Q: What does ML-r2SCAN give for aluminum containing dissolved cadmium at 450 kelvin?
A: The ΔG_seg at grain boundaries is -0.39 eV.

Task: estimate the ML-r2SCAN result for nickel containing dissolved thallium at 650 kelvin.
Answer: ΔG_seg at grain boundaries -0.97 eV

Q: What does ML-r2SCAN give for tungsten containing dissolved chromium at 700 kelvin?
A: The ΔG_seg at grain boundaries is -0.60 eV.

Task: estimate the ML-r2SCAN result for iridium containing dissolved beryllium at 450 kelvin.
Answer: ΔG_seg at grain boundaries -0.69 eV

Q: What does ML-r2SCAN give for Be in Cu at 700 K?
A: The ΔG_seg at grain boundaries is -0.40 eV.

Q: What does ML-r2SCAN give for aluminum containing dissolved tellurium at 500 kelvin?
A: The ΔG_seg at grain boundaries is -1.09 eV.

Task: estimate the ML-r2SCAN result for iridium containing dissolved tellurium at 750 kelvin.
Answer: ΔG_seg at grain boundaries -1.31 eV

Task: estimate the ML-r2SCAN result for tungsten containing dissolved yttrium at 500 kelvin.
Answer: ΔG_seg at grain boundaries -1.87 eV